Estimated by a model fitted to DFT

According to surrogate r2SCAN+rVV10, Fm-3m KF (100)/P-1 Nb2Se9 (001) has an ideal work of separation (W_sep) of 0.17 J/m2.